compound & functional & unrelaxed W$_{sep}$ [J/m^2] \\
\hline
Ti(0001)/monolayer PtS$_2$ & ML-r²SCAN+rVV10 & 5.71 \\
Nb(110)/monolayer ZrNCl & ML-r²SCAN+rVV10 & 0.78 \\
monolayer HfSe2 on Pt(110) & ML-r²SCAN+rVV10 & 1.48 \\
monolayer BiOCl on Cd(10-10) & ML-r²SCAN+rVV10 & 0.27 \\